La₃Al₉InIr₂ [#119] | ML-r2SCAN meta-GGA | CIELAB lightness L* 79.3
Pd3IrSn8 [C2/m] | ML-r2SCAN meta-GGA | CIELAB lightness L* 82.8
VAg4Zn [Cmmm] | ML-r2SCAN meta-GGA | CIELAB lightness L* 82.8
NbV₂Mo₃ [#123] | ML-r2SCAN meta-GGA | CIELAB lightness L* 81.3
CaLa₂HfP₄ [#10] | ML-r²SCAN+rVV10 | CIELAB lightness L* 66.1
CaSc4Al2 [R-3m] | ML-r2SCAN meta-GGA | CIELAB lightness L* 76.5
YAu4Ge2 [Cmmm] | ML-r2SCAN meta-GGA | CIELAB lightness L* 78.8
La₃RhCoScSn₃ [#174] | ML-r2SCAN meta-GGA | CIELAB lightness L* 76.0